compound & functional & remark & V$_t$ shift [V] \\
\hline
stack with a mixed oxide of beryllium (50%) and polonium (50%) between amorphous SiO$_2$ and amorphous HfO$_2$ & ML-r2SCAN & a learned potential made the glass; this method failed a lab check; the HfO2 is largely crystalline & -0.63 \\
stack with a mixed oxide of aluminum (50%) and tin (50%) between amorphous SiO$_2$ and amorphous HfO$_2$ & ML-r2SCAN & a learned potential made the glass; this method failed a lab check; the HfO2 is largely crystalline & 0.05 \\
stack with a mixed oxide of barium (75%) and cesium (25%) between amorphous SiO$_2$ and amorphous HfO$_2$ & ML-r2SCAN & a learned potential made the glass; this method failed a lab check; the HfO2 is largely crystalline & -1.57 \\
stack with a mixed oxide of lanthanum (75%) and niobium (25%) between amorphous SiO$_2$ and amorphous HfO$_2$ & ML-r2SCAN & a learned potential made the glass; this method failed a lab check; the HfO2 is largely crystalline & -0.50 \\
stack with a mixed oxide of aluminum (50%) and thulium (50%) between amorphous SiO$_2$ and amorphous HfO$_2$ & ML-r2SCAN & a learned potential made the glass; this method failed a lab check; the HfO2 is largely crystalline & -0.09 \\
amorphous SiO2/HfO2 with an oxide layer of Ti & ML-r2SCAN & a learned potential made the glass; this method failed a lab check; the HfO2 is largely crystalline & -0.09 \\
stack with a mixed oxide of actinium (50%) and aluminum (50%) between amorphous SiO$_2$ and amorphous HfO$_2$ & ML-r2SCAN & a learned potential made the glass; this method failed a lab check; the HfO2 is largely crystalline & -0.34 \\
stack with a mixed oxide of thorium (75%) and gallium (25%) between amorphous SiO$_2$ and amorphous HfO$_2$ & ML-r2SCAN & a learned potential made the glass; this method failed a lab check; the HfO2 is largely crystalline & -0.29 \\
amorphous SiO$_2$/HfO$_2$ stack with an oxide layer whose cations are 50% tin and 50% titanium at a combined areal density of 10.9×10¹⁴ cm⁻² & ML-r2SCAN & a learned potential made the glass; this method failed a lab check; the HfO2 is largely crystalline & -0.12 \\
amorphous SiO2/HfO2 with an oxide layer of 50% Ti and 50% U & ML-r2SCAN & a learned potential made the glass; this method failed a lab check; the HfO2 is largely crystalline & -0.21 \\
stack with a mixed oxide of lutetium (50%) and yttrium (50%) between amorphous SiO$_2$ and amorphous HfO$_2$ & ML-r2SCAN & a learned potential made the glass; this method failed a lab check; the HfO2 is largely crystalline & -0.31 \\
stack with a mixed oxide of carbon (75%) and silver (25%) between amorphous SiO$_2$ and amorphous HfO$_2$ & ML-r2SCAN & a learned potential made the glass; this method failed a lab check; the HfO2 is largely crystalline & -0.99 \\
amorphous SiO2/HfO2 with an oxide layer of 50% Ce and 50% Ti & ML-r2SCAN & a learned potential made the glass; this method failed a lab check; the HfO2 is largely crystalline & -0.39 \\
stack with a mixed oxide of germanium (75%) and tungsten (25%) between amorphous SiO$_2$ and amorphous HfO$_2$ & ML-r2SCAN & a learned potential made the glass; this method failed a lab check; the HfO2 is largely crystalline & -0.16 \\
stack with a mixed oxide of europium (75%) and lutetium (25%) between amorphous SiO$_2$ and amorphous HfO$_2$ & ML-r2SCAN & a learned potential made the glass; this method failed a lab check; the HfO2 is largely crystalline & -0.38 \\
stack with a mixed oxide of magnesium (50%) and strontium (50%) between amorphous SiO$_2$ and amorphous HfO$_2$ & ML-r2SCAN & a learned potential made the glass; this method failed a lab check; the HfO2 is largely crystalline & -0.82 \\
stack with a mixed oxide of thorium (50%) and magnesium (50%) between amorphous SiO$_2$ and amorphous HfO$_2$ & ML-r2SCAN & a learned potential made the glass; this method failed a lab check; the HfO2 is largely crystalline & -0.36 \\
stack with a mixed oxide of strontium (75%) and samarium (25%) between amorphous SiO$_2$ and amorphous HfO$_2$ & ML-r2SCAN & a learned potential made the glass; this method failed a lab check; the HfO2 is largely crystalline & -1.03 \\
amorphous SiO2/HfO2 with an oxide layer of 50% Mg and 50% Rb & ML-r2SCAN & a learned potential made the glass; this method failed a lab check; the HfO2 is largely crystalline & -1.28 \\
amorphous SiO2/HfO2 with an oxide layer of 75% Na and 25% Te & ML-r2SCAN & a learned potential made the glass; this method failed a lab check; the HfO2 is largely crystalline & -1.37 \\
stack with a mixed oxide of magnesium (75%) and aluminum (25%) between amorphous SiO$_2$ and amorphous HfO$_2$ & ML-r2SCAN & a learned potential made the glass; this method failed a lab check; the HfO2 is largely crystalline & -0.25 \\
amorphous SiO2/HfO2 with an oxide layer of Ac & ML-r2SCAN & a learned potential made the glass; this method failed a lab check; the HfO2 is largely crystalline & -0.60 \\
stack with a mixed oxide of sodium (75%) and magnesium (25%) between amorphous SiO$_2$ and amorphous HfO$_2$ & ML-r2SCAN & a learned potential made the glass; this method failed a lab check; the HfO2 is largely crystalline & -1.32 \\
stack with a mixed oxide of tantalum (75%) and promethium (25%) between amorphous SiO$_2$ and amorphous HfO$_2$ & ML-r2SCAN & a learned potential made the glass; this method failed a lab check; the HfO2 is largely crystalline & -0.21 \\
stack with a mixed oxide of titanium (75%) and strontium (25%) between amorphous SiO$_2$ and amorphous HfO$_2$ & ML-r2SCAN & a learned potential made the glass; this method failed a lab check; the HfO2 is largely crystalline & -0.39 \\
amorphous SiO2/HfO2 with an oxide layer of 50% Ge and 50% Sm & ML-r2SCAN & a learned potential made the glass; this method failed a lab check; the HfO2 is largely crystalline & -0.26 \\
stack with a mixed oxide of zirconium (75%) and tellurium (25%) between amorphous SiO$_2$ and amorphous HfO$_2$ & ML-r2SCAN & a learned potential made the glass; this method failed a lab check; the HfO2 is largely crystalline & -0.31 \\
amorphous SiO2/HfO2 with an oxide layer of 75% Ga and 25% Be & ML-r2SCAN & a learned potential made the glass; this method failed a lab check; the HfO2 is largely crystalline & 0.13 \\
stack with a mixed oxide of terbium (75%) and scandium (25%) between amorphous SiO$_2$ and amorphous HfO$_2$ & ML-r2SCAN & a learned potential made the glass; this method failed a lab check; the HfO2 is largely crystalline & -0.36 \\
amorphous SiO$_2$/HfO$_2$ stack with an oxide layer whose cations are 50% europium and 50% vanadium at a combined areal density of 3.6×10¹⁴ cm⁻² & ML-r2SCAN & a learned potential made the glass; this method failed a lab check; the HfO2 is largely crystalline & -0.27 \\
stack with a mixed oxide of dysprosium (50%) and bismuth (50%) between amorphous SiO$_2$ and amorphous HfO$_2$ & ML-r2SCAN & a learned potential made the glass; this method failed a lab check; the HfO2 is largely crystalline & -0.57 \\
amorphous SiO2/HfO2 with an oxide layer of 75% Po and 25% In & ML-r2SCAN & a learned potential made the glass; this method failed a lab check; the HfO2 is largely crystalline & -0.72 \\